These calculated values have been blurred a little, so none is exact

| Compound | Space group | System | Theory | Remark | Result |
|---|---|---|---|---|---|
| beta-Ga2O3 | C2/m | Sn on Ga's site next to a vacancy of Ga | approximate HSE | Sn_Ga–v_Ga can rearrange into a lower defect | transition level ε(0/2-) measured down from the CBM 2.16 eV |
| Si | - | Mn in an interstitial position (Mn_i) | approximate HSE | - | transition level ε(2+/+) measured down from the CBM 1 eV |
| HfZrO4 | Pc | Si on Hf's site next to a vacancy of Hf, an ordered alloy | approximate HSE | the host may rearrange around Si_Hf–v_Hf(-1); Si_Hf–v_Hf(-4) may not be converged | transition level ε(-/4-) measured down from the CBM 3.51 eV |
| InP | - | substitutional O on the P site adjacent to antisite P on the In sublattice (O_P–P_In) | approximate HSE | - | transition level ε(3+/+) measured down from the CBM 1.29 eV |
| alpha-Al2O3 | - | substitutional C on the Al site adjacent to substitutional F on the O site (C_Al–F_O) | approximate HSE | C_Al–F_O can rearrange into a lower defect | transition level ε(3+/2+) measured down from the CBM 7.4 eV |
| baddeleyite-type HfO2 | - | substitutional S on the O site (S_O) | approximate HSE | - | transition level ε(2+/0) measured down from the CBM 3.62 eV |
| GaAs | - | substitutional O on the As site adjacent to H in an interstitial position (O_As–H_i) | approximate HSE | - | transition level ε(2+/0) measured down from the CBM 0.98 eV |
| AlN | - | substitutional Ti on the Al site adjacent to substitutional Y on the Al site (Ti_Al–Y_Al) | approximate HSE | - | transition level ε(0/-) measured down from the CBM 0.83 eV |
| cubic Y2O3 | Ia-3 | vacancy of O next to a vacancy of O | approximate HSE | - | transition level ε(0/-) measured down from the CBM 0.46 eV |